compound  space group  functional  elastic constant (C12) [GPa]
Ge₄MnPt₃Y₂  P4̄m2  ML-r2SCAN meta-GGA  87
Sr3Mn2Ag3Sn3P6  Immm  ML-r2SCAN+rVV10  40
fcc HPd  -  ML-r2SCAN meta-GGA  152
EuSc7Ga9Ge14  P63/mmc  ML-r2SCAN meta-GGA  53
Ac₃Li₅O₉Sn  P6₃mc  ML-r2SCAN meta-GGA  72
Cs₄O₆Os  P3₁12  ML-r2SCAN meta-GGA  23
F₆KPuRb  P3̄1c  ML-r2SCAN+U  27
La₈Si₅Sn  I4̄  ML-r2SCAN meta-GGA  28
Au₃Pu₁₂Zn  P4/mmm  ML-r2SCAN meta-GGA  34
BeCuNi₄  C2/m  ML-r2SCAN meta-GGA  166
AlHfIr₆  P4/mmm  ML-r2SCAN meta-GGA  213
BaGe₂IrSi  I4̄m2  ML-r2SCAN meta-GGA  57
Rb2LaAlO4  R-3m  ML-r2SCAN meta-GGA  50
RaSe₃Sn  Pnma  ML-r2SCAN+rVV10  30
Ge₅Mn₅Sb₂V₂  P4/mmm  ML-r2SCAN meta-GGA  37
La2PtAl3  P63/mmc  ML-r2SCAN meta-GGA  53
Hf2Ru  I4/mmm  ML-r2SCAN meta-GGA  85
Al₃Mn₂O₁₆Pd₅Sr₂  Pmmm  ML-r2SCAN+U  118
La₆NPd  C2/m  ML-r2SCAN+rVV10  22
C₄N₁₀O₂  P2₁/c  ML-r2SCAN meta-GGA  9
AlBe₂Hf₂Ir₅  P4/mbm  ML-r2SCAN meta-GGA  164
GaLa₂Pd₄Sn₃  P4̄m2  ML-r2SCAN meta-GGA  62
F₇PPb  P1̄  ML-r2SCAN+rVV10  30
F₁₂Rb₆Tc  R3̄  ML-r2SCAN meta-GGA  22
Ga₂Mg₄Sc  Cmmm  ML-r2SCAN meta-GGA  37
IrNiTe₆  R3̄  ML-r2SCAN meta-GGA  45
AgMg₂₀Pd₃Pt₁₆  P4/mmm  ML-r2SCAN meta-GGA  77
Cu₂Hf₃In₂Se₈  P1  ML-r2SCAN+rVV10  18
Al₁₂GdSc₃Zr₃  P3̄  ML-r2SCAN meta-GGA  54
MgN2  I4/mmm  ML-r2SCAN meta-GGA  63
Al₄Co₃Cu  P4/mmm  ML-r2SCAN meta-GGA  112
CuMoPt₂  P4/mmm  ML-r2SCAN meta-GGA  125